Surrogate-model predictions

2H-WS2, Re on the W sublattice immediately neighbouring substitutional Ti on the W site by estimated HSE06 (remark: shallow levels aren't counted) → 0/-1 thermodynamic level (from VBM) 0.19 eV